These calculated values have been blurred a little, so none is exact

polar orthorhombic HfO2, Al on the Hf sublattice directly beside an empty O lattice site
functional: approximate HSE06
transition level for +2/+1 relative to the VBM: 0.48 eV